Machine-learning estimates, not calculations

| formula | functional | remark | work of separation [J/m²] |
|---|---|---|---|
| TiSi2 (010) [Cmcm]/ferroelectric orthorhombic ZrO2 (110) | estimated r2SCAN+rVV10 | this method failed a lab check: work of separation | 1.8 |